1. SrTe2F10 [C2/c, No. 15]: ML-r2SCAN+rVV10 and r2SCAN strongest infrared line's intensity 594 km/mol
2. La3LuO6 [R-3, No. 148]: ML-r2SCAN strongest infrared line's intensity 2720 km/mol
3. KLiCr2Si4O12 [P1]: ML-r2SCAN+U and HSE06 strongest infrared line's intensity 2220 km/mol
4. C12H8Br2CrN4 [Pnnm, No. 58]: ML-r2SCAN+rVV10 and HSE06 strongest infrared line's intensity 373 km/mol
5. Bi3InO6 [Cmc21, No. 36]: ML-r2SCAN strongest infrared line's intensity 1418 km/mol
6. CaTh(BO3)2 [R-3]: ML-r2SCAN strongest infrared line's intensity 5462 km/mol
7. Cu2SnCO4 [I-42d, No. 122]: ML-r2SCAN strongest infrared line's intensity 3501 km/mol
8. BiV3(PO4)6 [R3]: ML-r2SCAN strongest infrared line's intensity 13139 km/mol
9. K2ZrGe2O7 [C2/c]: ML-r2SCAN strongest infrared line's intensity 1769 km/mol
10. Ba2SrAc6Zr3O18 [P-1, No. 2]: ML-r2SCAN strongest infrared line's intensity 3425 km/mol
11. SrP [P-62m]: ML-r2SCAN+rVV10 and r2SCAN strongest infrared line's intensity 211 km/mol
12. BaPtO3 [Cmcm, No. 63]: ML-r2SCAN strongest infrared line's intensity 1192 km/mol
13. Li2GeO3 [C2/c, No. 15]: ML-r2SCAN strongest infrared line's intensity 685 km/mol
14. NdOSe [Cmce, No. 64]: ML-r2SCAN and HSE06 strongest infrared line's intensity 652 km/mol
15. MgCd2Se3 [Cc, No. 9]: ML-r2SCAN+rVV10 and r2SCAN strongest infrared line's intensity 236 km/mol
16. Hf15VO32 [P1]: ML-r2SCAN+U and HSE06 strongest infrared line's intensity 4826 km/mol